Estimates, from a fitted model

# ML-estimated phonon thermal conductivity [W m⁻¹ K⁻¹]; ML-estimated hardness [gigapascals]; ML-estimated volume per atom [Å³]; ML-estimated Debye temperature Θ_D [kelvin]; ML-estimated highest zone-centre phonon frequency [cm⁻¹]
ScGaSn: 4.7 2.80 21 315 240
TmAg3P7: 1.7 4.75 18.9 320 450
TaCo0.92Nb0.08Sn: 6.2 8.4 17.8 348 270
ZnAs2Os2Se2O6: 3.5 5.3 15.9 260 720
Ca2Au4P3: 1.5 3.27 19.4 212 340
Ge2As0.87S0.13C: 7.1 6.5 19.3 303 830
YMg2Bi2: 4.1 2.32 29 228 240
Ce0.91Fe4As0.3591Sb11.6109 [Im-3, No. 204]: 1.5 4.45 22 303 260
InSnTe3: 0.76 1.10 33 150 200
Hf0.24Ti0.56CoSb: 5.6 7.8 17.5 385 290
RuGe0.1Sb2Te0.9: 1.3 3.39 24 237 240
GeSbS3: 1.6 1.16 24 219 400
CoPtSn6: 1.7 2.93 22 238 210
Y2ZnAg6Se5S2: 0.49 1.38 22 200 300
YbGeTe3: 1.3 1.83 31 160 240
La3MnTe5: 1.0 1.87 30 194 180
YbHg2Sb2: 1.2 1.59 27 151 150
MgTi(NiGe)2: 4.9 7.2 14.7 379 340
V0.4Nb0.6Fe1.1Sb: 11 6.2 16.8 358 290
TaSiP: 20 9.9 15.0 489 470
Zn11Sn2P10: 3.3 4.52 19.2 343 350
Al3Co: 3.5 6.9 14.3 551 440
SrCu2Te2: 1.0 1.66 25 187 170
Ga4Pd2Tm5: 3.3 5.2 21 256 220
EuCd2Bi2: 1.3 1.18 31 142 120
GeS1.85Te0.15: 2.2 2.04 26 213 450
Yb0.94Fe2.8Os1.2Sb12.07: 1.2 4.40 23 279 260
GeTb3SbTe7: 0.66 2.35 30 196 200
CaNb3Bi4: 2.8 2.59 24 205 240
Mo0.995Ir0.005Se2: 23 3.60 20 252 350
Ca2Rb6S4Te: 1.1 0.76 36 183 250
MgTa8Si2Mo4: 8 11.1 16.5 341 420